Values estimated by a neural network for possibly hypothetical materials:

ML-r2SCAN+rVV10 run on Sr42Hf6P14Pt7N8 (Pm) finished: formation energy = -1.07 eV per atom
ML-r2SCAN+rVV10 run on DyLiBaSeS2 (R-3, No. 148) finished: shear modulus = 31.5 GPa
ML-r2SCAN+rVV10 run on Cs2TiTeO6 (Pnn2) finished: predicted band gap = 2.81 eV
ML-r2SCAN meta-GGA run on CuSeO3·2H2O (P212121, No. 19) finished: electronic permittivity by r2SCAN = 3.25
ML-r2SCAN meta-GGA run on MgCa3Rh (Pm) finished: plasma frequency = 3.12 eV
ML-r2SCAN with hybrid band edges run on amorphous Ho0.8Sm0.2O1.5 on GaN (remark: a learned potential made the glass; this method failed a lab check; 4f levels left out) finished: electron barrier = 1.26 eV
ML-r2SCAN meta-GGA run on AuIn2/β-Ga2O3(100) interface finished: interface energy = 1.08 J/m²
ML-r2SCAN+rVV10 run on Ge6S5 (P63/mmc, No. 194) finished: plasma frequency = 1.42 eV
ML-r2SCAN meta-GGA run on Y4Pd3Au (Pmm2) finished: bulk modulus = 90 GPa
ML-r2SCAN+rVV10 with HSE06 band edges run on monolayer PtS2 supported on Pd(111) (remark: this method failed a lab check) finished: electron barrier = 1.26 eV
ML-r2SCAN meta-GGA run on LiRuF5 (C2/c) finished: electron effective mass = 24.2 electron masses
ML-r2SCAN with HSE06's shift run on a-Na-Si-O (cation ratio Na:Si = 51:49) (remark: a learned potential made the glass; this method failed a lab check) finished: predicted Tauc gap = 5.29 eV
ML-r2SCAN meta-GGA run on Sc6ZnIn3 (P21/m), (001) surface finished: work function = 3.58 eV
ML-r2SCAN meta-GGA run on SnPd4Ca2As3 (Pm, No. 6) finished: predicted band gap = 0.00 eV
ML-r2SCAN meta-GGA run on Zn12Sb7S2 (P1, No. 1) finished: predicted band gap = 0.00 eV
ML-r2SCAN+rVV10 with HSE06 band edges run on monolayer PbI2 supported on NiAl(110) (remark: this method failed a lab check) finished: electron barrier = 0.47 eV
ML-r2SCAN meta-GGA run on ErSi on InAs(110) finished: interface energy = -0.28 J/m²
ML-r2SCAN meta-GGA run on RaSe2O6 (Cmcm, No. 63) finished: electronic permittivity by r2SCAN = 3.24
ML-r2SCAN and r2SCAN+rVV10 run on Ca2SrSe3 (P-3m1, No. 164) finished: static dielectric constant = 10.6
ML-r2SCAN+rVV10 run on BeSr2Cd2Se5 (I-4m2), neutral Se vacancy, Se-rich finished: formation energy = 2.38 eV
ML-r2SCAN meta-GGA run on Zr3SrSi3(100) (Cmcm, No. 63) finished: work function = 3.43 eV
ML-HSE06 + SOC run on interface of Al0.5Ga0.5As0.8125Sb0.1875 with AlGaP (Al content 56.25%) (substrate: GaP(001)) (remark: this method failed a lab check) finished: electron barrier from the first layer into the second = 0.02 eV
ML-r2SCAN on a learned potential's paths run on GaAs (F-43m, No. 216), gallium vacancy (Va_{Ga}) diffusion, ion charge: 3, path: the easiest finished: migration barrier = 1.90 eV
ML-HSE06+D3 run on LiSCl (Pmn21) finished: predicted band gap = 3.12 eV
ML-r2SCAN meta-GGA run on CoCrC (P21/c) finished: bulk modulus = 199 GPa
ML-HSE06 + SOC run on interface of InGaAs (In content 43.75%) with In0.5Al0.5As0.75Sb0.25 (substrate: InAs(001)) (remark: this method failed a lab check) finished: hole barrier from the first layer into the second = 0.15 eV
ML-r2SCAN+rVV10 run on fcc Co(111)/ZnSb(001) (remark: this method failed a lab check) finished: work of separation = 2.04 J/m²
ML-r2SCAN meta-GGA run on CrPt2S4 (Imma), neutral Cr vacancy, Cr-rich finished: formation energy = 3.65 eV
ML-HSE06 with spin-orbit coupling where it matters, averaged at 300 K, over all directions run on Mg2AlSbTe2 (Cc), carriers: holes finished: mean hole mass in HSE06 = 0.67 mₑ
ML-r2SCAN meta-GGA run on CuMg11Ca (P4/mmm, No. 123) finished: shear modulus = 21.6 GPa
ML-r2SCAN meta-GGA run on MoTa3 (P4/mmm, No. 123), pair of Mo_Ta and Ta_Mo antisite defects, charge: 0 finished: energy to exchange two nearby atoms = -0.01 eV
ML-r2SCAN+rVV10 with HSE06 band edges run on AlAgTeSe (I212121, No. 24), calcium-for-silver substitution (Ca_{Ag}), in the growth that favours it most (remark: further charges may be stable) finished: formation energy with Fermi level in mid gap = 1.27 eV